Throughout this document, values are a machine-learned model's estimates of what the named functional would produce, not calculations or measurements. Some random noise has been added.

Based on ML-predicted r2SCAN+rVV10, the impurity-modified work of separation for Mo-ended MoB2(0001) (rhombohedral MoB2 structure) coated with Be(0001), with B at 12.7 atoms per nm² at the boundary (remark: this method has passed no lab check, and failed one on pairs that react) is estimated at 3.7 J/m2.
For Zn at an interstitial site and a single Se atom replacing Te side by side in CdTe, we find the ML-predicted HSE06 pair stabilization energy (energy saved by combining two neutral defects into a neutral complex) to be 0.39 eV.
Question: For Na substituting for Ge and the S interstitial in adjacent positions in the germanium lattice, what is the neutral complex binding energy in ML-predicted HSE06? Answer: about 2.44 eV.
The segregation energy (negative when the best interface site is more stable than a site inside the semiconductor) for interstitial O at the boundary between SiGe(110) and a film of ZrGe2 (remark: an idealized interface), according to ML-predicted r2SCAN, is about -1.20 eV.
Question: For a monovacancy with two Ge substituted in its first shell in silicon with the Fe_i defect attached, what is the incremental binding energy (separate cluster and interstitial minus the combined complex, all neutral) in ML-predicted HSE06? Answer: about 3.73 eV.
Note on zinc-blende GaSb containing interstitial F and the Re_Ga substitutional defect as nearest neighbours (remark: all defects neutral): binding energy with ML-predicted HSE06 is 1.4 eV.
ML-predicted HSE06 puts the pair dissociation energy (energy needed to split the neutral pair into isolated neutral defects) for an extra Pt atom between lattice sites immediately neighbouring a vacancy on the Sr sublattice in SrTiO3 at 4.34 eV.
For the Rh2Sb/Si(110) interface with one Zn atom in an interstitial position (remark: an idealized interface), the interfacial segregation energy expected from ML-predicted r2SCAN is -1.8 eV.
Estimated relaxed work of separation for the Co(0001)/Al-ended V2AlC(0001) (211 MAX structure) stack with an amount of Cl equivalent to 3/4 ML between the layers (remark: not checked against measurements) (ML-predicted r2SCAN): 1.6 J/m².
What does ML-predicted r2SCAN+rVV10 give for the relaxed work of separation (cost per unit area of detaching the film, with the impurity on the more favourable face) of TiAl(101) in contact with polar orthorhombic hafnia-type ZrO2(210) across an interface containing 4.3 atoms/nm² of B (remark: this method failed a lab check: a work of adhesion's change between two substrates)? 1.55 J/m2.
For the neutral-pair binding energy of the nearest-neighbour pair of one Cl atom in an interstitial position and an extra Fe atom between lattice sites in zinc-blende BAs, ML-predicted HSE06 yields 1.0 eV.
For a single Ru interstitial sitting between the amorphous Y0.8Ta0.2O1.7 film and the SiGe3(001) surface (remark: an idealized interface; a learned potential made the glass), we find the ML-predicted r2SCAN interfacial segregation energy (energy at the preferred interface site, taking the semiconductor interior as zero) to be about -0.3 eV.
Modelling Ir(111)/GaN(10-10) (wurtzite structure) with 2.0 atoms/nm² of H between film and substrate (remark: not checked against measurements) with ML-predicted r2SCAN, one finds that the relaxed work of adhesion is 1.4 J/m2.
Checked the ML-predicted r2SCAN interface segregation energy for AuCu on Si(001) with interstitial Nb at the interface (remark: an idealized interface) and got about -1.2 eV.
The ML-predicted HSE06 neutral binding energy (referenced to the two isolated neutral defects, positive if pairing is favoured) for a single C atom replacing Ge directly beside N at a site normally held by Ge in SiGe, ordered as zinc blende (the real alloy is random) is 0.58 eV.
